Neural-network predictions for known or invented materials (not first-principles results):

magnesium metasilicate (MgSiO$_3$) (space group C2/c, #15) by ML-DFT-r2SCAN (remark: without LO-TO splitting) -> highest-frequency Γ mode without LO–TO splitting 1108 cm⁻¹
AgMgY (space group P$\bar{6}$2m, #189) by ML-DFT-r2SCAN (remark: without LO-TO splitting) -> highest-frequency Γ mode without LO–TO splitting 248 cm⁻¹
cesium perchlorate (CsClO$_4$) (space group F$\bar{4}$3m, #216) by ML-DFT-HSE06 (remark: without LO-TO splitting) -> highest-frequency Γ mode without LO–TO splitting 1124 cm⁻¹
N$_2$SrTh (space group R$\bar{3}$m, #166) by ML-r2SCANh (remark: without LO-TO splitting) -> highest-frequency Γ mode without LO–TO splitting 507 cm⁻¹
Ga$_3$Yb (space group P6$_3$/mmc, #194) by ML-DFT-r2SCAN (remark: without LO-TO splitting) -> highest-frequency Γ mode without LO–TO splitting 196 cm⁻¹
Ge$_9$La$_8$Si$_2$Ta$_5$ (space group P6$_3$mc, #186) by ML-DFT-r2SCAN (remark: without LO-TO splitting) -> highest-frequency Γ mode without LO–TO splitting 315 cm⁻¹
BaGe$_6$Mg$_2$Ni$_9$ (space group C2/c, #15) by ML-DFT-r2SCAN (remark: without LO-TO splitting) -> highest-frequency Γ mode without LO–TO splitting 319 cm⁻¹
Cu$_3$NbS$_2$Se$_2$ (space group Cmm2, #35) by ML-r2SCANh (remark: without LO-TO splitting) -> highest-frequency Γ mode without LO–TO splitting 426 cm⁻¹